Rough figures, taken from calculations and perturbed at random

1. monoclinic HfO2, complex of the Lu_Hf substitutional defect and S occupying one O site at nearest-neighbour separation: approximate HSE06 (remark: a level of Lu_Hf–S_O may be missing) +1/-1 ionization level above the VBM 2.46 eV
2. Hf0.5Zr0.5O2 in hafnia's polar orthorhombic form, with Hf and Zr in alternate (001) planes, substitutional Si on the Hf sublattice: approximate HSE06 thermodynamic charge transition level (0/-1) from the valence band 4.89 eV